Estimated by a model fitted to DFT

* zircon-type ZrSiO4, migration of the titanium interstitial, charge state +3: estimated r2SCAN migration barrier 0.56 eV
* wurtzite aluminum nitride, vanadium in an interstitial position neighboring hafnium incorporated on the aluminum sublattice: ML-estimated HSE06 (remark: shallow levels aren't counted) acceptor ionization energy (0/1-) 5.16 eV
* C-type yttria, tellurium incorporated on the oxygen sublattice neighboring tantalum incorporated on the yttrium sublattice: ML-estimated HSE06 binding energy of the complex for EF = Ev + Eg/2 (energy cost of separating the pair) 0.8 eV
* HfZrO4 (Pc), Fe on Hf's site next to interstitial Na, an ordered alloy: ML-predicted HSE06 binding energy of the complex for Fe(Hf)³⁻ + Na(i)⁰ -> (Fe(Hf)-Na(i))³⁻ (energy cost of separating the pair) 1.17 eV
* wurtzite gallium(III) nitride, migration of the sulfur interstitial, charge state -2: ML-r2SCAN migration barrier 1.25 eV
* wurtzite zinc(II) oxide (P6_3mc), lithium incorporated on the zinc sublattice neighboring gallium incorporated on the oxygen sublattice: surrogate HSE06 (remark: shallow levels aren't counted) trap depth Ec − Et (2+/0) 0.85 eV
* InGaZnO4 (P2/m), Si on In's site next to interstitial F, an ordered alloy: ML-predicted HSE06 (remark: shallow levels aren't counted) trap level Et − Ev (1+/0) 0.77 eV
* CuAu-type In0.5Ga0.5As, magnesium incorporated on the indium sublattice neighboring aluminum incorporated on the gallium sublattice, an ordered alloy: ML-HSE06 binding energy of the complex for neutral pair from neutral constituents (energy cost of separating the pair) -0.05 eV
* hafnia (Pca2_1), copper in an interstitial position neighboring tungsten incorporated on the hafnium sublattice: ML-predicted HSE06 (remark: shallow levels aren't counted) donor ionization energy (1+/0) 1.56 eV
* theta-aluminum oxide, manganese in an interstitial position neighboring copper in an interstitial position: ML-estimated HSE06 binding energy of the complex for neutral pair from neutral constituents (energy cost of separating the pair) 1.18 eV
* quartz-type germania, magnesium incorporated on the germanium sublattice neighboring bromine incorporated on the oxygen sublattice: ML-estimated HSE06 (remark: shallow levels aren't counted) trap level Et − Ev (1+/0) 2.25 eV
* 3C-silicon carbide (F-43m), hydrogen in an interstitial position neighboring chlorine incorporated on the carbon sublattice: estimated HSE06 binding energy of the complex for neutral pair from neutral constituents (energy cost of separating the pair) 2.45 eV
* Ge (Fd-3m), W migration by the vacancy mechanism, diamond-cubic, on Ge's site, paired with a vacancy of Ge, charge +1: ML-r2SCAN migration barrier 1.59 eV
* diamond cubic Si (Fd-3m), interstitial Li next to interstitial vanadium (V, which isn't a vacancy): surrogate HSE06 binding energy of the complex for Li(i)¹⁺ + vanadium(i)⁰ + e⁻ -> (Li(i)-vanadium(i))⁰ (energy cost of separating the pair) 0.65 eV
* cubic diamond (carbon), substitutional zirconium atom neighboring a substitutional barium atom: ML-HSE06 binding energy of the complex for Ba(C)²⁻ + Zr(C)⁰ -> (Ba(C)-Zr(C))²⁻ (energy cost of separating the pair) 1.57 eV
* magnesia (Fm-3m), copper in an interstitial position neighboring nickel incorporated on the magnesium sublattice: estimated HSE06 (remark: shallow levels aren't counted) trap level Et − Ev (1-/2-) 6.34 eV
* α-quartz SiO2 (P3221), Br on O's site next to Sn on Si's site: estimated HSE06 binding energy of the complex for Br(O)⁰ + Sn(Si)⁰ -> (Br(O)-Sn(Si))⁰ (energy cost of separating the pair) 1.8 eV
* 2H-molybdenum disulphide, calcium incorporated on the molybdenum sublattice neighboring beryllium incorporated on the molybdenum sublattice: surrogate HSE06 binding energy of the complex for neutral pair from neutral constituents (energy cost of separating the pair) 1.77 eV
* zinc-blende gallium(III) arsenide, hydrogen in an interstitial position neighboring fluorine in an interstitial position: ML-predicted HSE06 binding energy of the complex for F(i)¹⁻ + H(i)¹⁺ -> (F(i)-H(i))⁰ (energy cost of separating the pair) 0.95 eV
* wurtzite beryllia, lanthanum–vacancy pair moving on the beryllium sublattice, charge state -1: surrogate r2SCAN migration barrier 2.65 eV
* beta-gallium(III) oxide, arsenic incorporated on the gallium sublattice neighboring arsenic incorporated on the gallium sublattice: ML-estimated HSE06 binding energy of the complex for n-type limit, EF = Ec (energy cost of separating the pair) 0.26 eV
* zinc-blende ZnS, nitrogen–vacancy pair moving on the sulfur sublattice, charge state +1: ML-estimated r2SCAN migration barrier 2.02 eV
* monoclinic zirconium dioxide, nitrogen incorporated on the oxygen sublattice neighboring cadmium incorporated on the zirconium sublattice: ML-predicted HSE06 binding energy of the complex for neutral pair from neutral constituents (energy cost of separating the pair) 3.17 eV
* beta-silicon nitride, hydrogen in an interstitial position neighboring gallium incorporated on the silicon sublattice: estimated HSE06 binding energy of the complex for neutral pair from neutral constituents (energy cost of separating the pair) 4.39 eV